Rough figures, taken from calculations and perturbed at random.

At the approximate HSE06 level, the (+1/-1) CTL below the CBM for a C–P defect pair (C$_{\mathrm{Si}}$–P$_{\mathrm{Si}}$) in quartz (silica) (#154) (remark: the host may rearrange around C_Si–P_Si(-1)) is 2.00 eV.
Approximate HSE06 (+1/0) CTL below the CBM for Ca on Al's site next to Ga on Al's site in wurtzite AlN (P63mc): 5.04 eV.
Approximate HSE06 puts the (+1/0) CTL below the CBM for a Zr–F defect pair (Zr$_{\mathrm{Hf}}$–F$_{\mathrm{i}}$) in monoclinic hafnia (#14) (remark: Zr_Hf–F_i(+1) can rearrange into a lower defect; the host may rearrange around Zr_Hf–F_i(0); Zr_Hf–F_i can rearrange into a lower defect) at about 5.0 eV.
At the approximate HSE06 level, the (+1/0) CTL below the CBM for P on Si's site next to interstitial O in β-Si3N4 (P63/m) is about 3.89 eV.
For a Sc–Ti defect pair (Sc$_{\mathrm{Mg}}$–Ti$_{\mathrm{Mg}}$) in rocksalt magnesium oxide, the (+3/+2) CTL below the CBM expected from approximate HSE06 is 3.90 eV.
The (+7/+5) CTL below the CBM obtained with approximate HSE06 for an Al–S defect pair (Al$_{\mathrm{Hf}}$–S$_{\mathrm{O}}$) in monoclinic hafnia (remark: Al_Hf–S_O(+7) has rearranged away from the named sites; the host may rearrange around Al_Hf–S_O(+7); Al_Hf–S_O(+7) may not be converged; the host may rearrange around Al_Hf–S_O(+5); Al_Hf–S_O(+5) may not be converged; a level of Al_Hf–S_O may be missing) is 5.18 eV.
Next is N on C's site next to N on C's site in C (Fd-3m), where approximate HSE06 puts the (+1/0) CTL below the CBM at 4.51 eV.
